Properties predicted by machine learning (not first-principles results).

With ML-r²SCAN+rVV10, we obtain for amorphous Te62Al29P9 oxide (remark: a learned potential made the glass) a Young's modulus (Y) of 53 GPa.
With ML-r²SCAN+rVV10 with HSE06 band edges, we obtain for a vacant Cd site (VCd) in CdLaAsSe (P3m1) (under the most favorable growth conditions for the defect) (remark: further charges may be stable) a defect formation energy with E_F halfway between the VBM and CBM of 1.2 eV.
Calculations on Be3AlN3 (P-31m) with ML-HSE06 hybrid DFT yield a predicted energy band gap of 5.9 eV.
With ML-r²SCAN+rVV10 with HSE06 band edges, we obtain for a PtSe2(0001)/NiSi3P4(102) stack (remark: this method failed a lab check) an electron barrier height of 0.5 eV.
With ML-HSE06 hybrid DFT, we obtain for a Sm-for-Cu substitution in rhombohedral YCuO2 (R-3m, no. 166) (remark: further charges may be stable; 4f levels left out) a (-/0) level relative to the valence band maximum of 3.2 eV.
Calculations on the CsH(100)/Si(100) interface with ML-r²SCAN+rVV10 (remark: this method failed a lab check) yield a work of separation W_sep of 0.8 J/m^2.
Calculations on the (111) surface plane of In3Pd2Sr (Cmcm) with ML-RPBE yield a vacuum work function of 3.4 eV.
Calculations on Al2Sc4N (Cmmm) with ML-HSE06 hybrid DFT yield a predicted energy band gap of 0.0 eV.